# A fitted model's guesses for materials that may not exist (not simulated directly)

When the a-ZrO2/Pt3Mo interface is calculated with ML-r²SCAN (remark: a learned potential made the glass; this method failed a lab check), the effective gate work function φm,eff is 4.76 eV.
We ran ML-r²SCAN on the a-ZrO2/MnTa interface (remark: a learned potential made the glass; this method failed a lab check) and found that its effective gate work function φm,eff is 3.99 eV.
We ran ML-r²SCAN on the a-Al2O3/largely disordered AuV interface, with 7 O/nm² at the interface (remark: a learned potential made the glass; this method failed a lab check) and found that its effective gate work function φm,eff is 5.14 eV.
We ran ML-r²SCAN on crystalline Hf3CoC4 on amorphous Al2O3 with 4.5 O/nm² between them (remark: a learned potential made the glass; this method failed a lab check) and found that its effective gate work function φm,eff is 3.76 eV.
We ran ML-r²SCAN on the a-Al2O3/Ni3Pt interface (remark: a learned potential made the glass; this method failed a lab check) and found that its effective gate work function φm,eff is 4.69 eV.
We ran ML-r²SCAN on the a-SiO2/W3La interface (remark: a learned potential made the glass; this method failed a lab check) and found that its effective gate work function φm,eff is 3.24 eV.
When the a-HfO2/crystalline Cr3AlC4 interface is calculated with ML-r²SCAN (remark: a learned potential made the glass; this method failed a lab check), the effective gate work function φm,eff is 3.92 eV.
When the a-SiO2/GaZr interface is calculated with ML-r²SCAN (remark: a learned potential made the glass; this method failed a lab check), the effective gate work function φm,eff is 4.00 eV.
When the a-ZrO2/crystalline Nb3Hf interface, with 4.5 O/nm² at the interface is calculated with ML-r²SCAN (remark: a learned potential made the glass; this method failed a lab check), the effective gate work function φm,eff is 3.68 eV.
When the a-Al2O3/crystalline Zr3AlC4 interface is calculated with ML-r²SCAN (remark: a learned potential made the glass; this method failed a lab check), the effective gate work function φm,eff is 3.54 eV.
When the a-HfSiO4/IrNb interface is calculated with ML-r²SCAN (remark: a learned potential made the glass; this method failed a lab check), the effective gate work function φm,eff is 4.25 eV.
When the a-ZrO2/crystalline Ta3W interface, with 2 O/nm² at the interface is calculated with ML-r²SCAN (remark: a learned potential made the glass; this method failed a lab check), the effective gate work function φm,eff is 3.77 eV.